Machine-learning estimates, not calculations

ML-predicted r2SCAN+rVV10 run on film of R-3m KLaO2(0001) on R-3 BiI3(0001) finished: separation work = 0.25 J/m²
ML-predicted r2SCAN+rVV10 run on film of R-3m MoB2(10-14) on Pnma CaH2(011) (remark: this method failed a lab check: work of separation) finished: separation work = 1.73 J/m²
ML-predicted r2SCAN+rVV10 run on film of Pm-3m HfRu(100) on P4_2/mnm ZnF2(100) (remark: this method failed a lab check: work of separation) finished: separation work = 3.05 J/m²
ML-predicted r2SCAN+rVV10 run on film of P6_3/mmc Ru(0001) on Pnnm Zr2Se(010) finished: separation work = 4.02 J/m²
ML-predicted r2SCAN+rVV10 run on film of Pmmn Cu3Sn(001) on P6_3/mmc SrAgP(10-12) (remark: this method failed a lab check: work of separation) finished: separation work = 1.42 J/m²
ML-predicted r2SCAN+rVV10 run on I4/mcm Cr5B3(112) on P63/m Sr3GaN3(0001) (remark: this method failed a lab check: work of separation) finished: separation work = 2.66 J/m²
ML-predicted r2SCAN+rVV10 run on Pd(111) on a calcium hexaboride-structured LaB6(111) substrate (remark: this method has passed no lab check, and failed one on pairs that react) finished: ideal work of separation (W_sep) = 2.96 J/m²
ML-predicted r2SCAN+rVV10 run on film of Fm-3m NbC(100) on Pnma SrRuO3(010) finished: separation work = 2.08 J/m²
ML-predicted r2SCAN+rVV10 run on film of R-3m LiRhO2(0001) on Pbcn CaNb2O6(010) finished: separation work = 0.94 J/m²
ML-predicted r2SCAN+rVV10 run on film of Pm-3m YPd3(110) on C2/m CoGe(100) finished: separation work = 3.09 J/m²
ML-predicted r2SCAN+rVV10 run on film of I4/mmm Pt2Si(101) on Cmcm CaSO4(001) (remark: this method failed a lab check: work of separation) finished: separation work = 0.36 J/m²
ML-predicted r2SCAN+rVV10 run on Fd-3m LaNi2(111) on Fm-3m TbTe(100) finished: separation work = 1.39 J/m²
ML-predicted r2SCAN+rVV10 run on film of Fm-3m NaI(110) on F-43m SiGe(110) finished: separation work = 0.4 J/m²
ML-predicted r2SCAN+rVV10 run on film of P4/nmm BiOI(001) on Fm-3m CeO2(110) finished: separation work = 0.36 J/m²
ML-predicted r2SCAN+rVV10 run on film of Pa-3 PdSb2(110) on P6/mmm TaB2(10-12) finished: separation work = 2.72 J/m²
ML-predicted r2SCAN+rVV10 run on film of R-3m Ti5Al2C3(0001) on P-3m1 HfTe2(0001) finished: separation work = 1.88 J/m²
ML-predicted r2SCAN+rVV10 run on I4/mmm Sr3Ti2O7(001) on I4/mmm Ba2ZrO4(001) finished: separation work = 0.58 J/m²
ML-predicted r2SCAN+rVV10 run on Nb(110) on SiC(11−20) (4H structure) (remark: this method failed its lab check) finished: ideal work of separation (W_sep) = 4.05 J/m²
ML-predicted r2SCAN+rVV10 run on film of Pnma TcP3(100) on Fm-3m SrO(100) finished: separation work = 0.56 J/m²
ML-predicted r2SCAN+rVV10 run on film of P-3m1 Ti2O(01-11) on Fm-3m Ir(111) finished: separation work = 5.38 J/m²
ML-predicted r2SCAN+rVV10 run on film of Cmcm CrB(111) on P4/nmm PrOCl(001) (remark: this method failed a lab check: work of separation) finished: separation work = 0.49 J/m²
ML-predicted r2SCAN+rVV10 run on film of Im-3m Ta(100) on Cmcm InI(001) (remark: this method failed a lab check: work of separation) finished: separation work = 1.55 J/m²
ML-predicted r2SCAN+rVV10 run on I4/mmm Ba2ZrS4(001) on P-4m2 HgCdTe2(100) [zincblende (110)] finished: separation work = 0.35 J/m²
ML-predicted r2SCAN+rVV10 run on film of P6/mmm ThIr5(11-21) on P3_121 BeF2(10-10) (remark: this method failed a lab check: work of separation) finished: separation work = 1.09 J/m²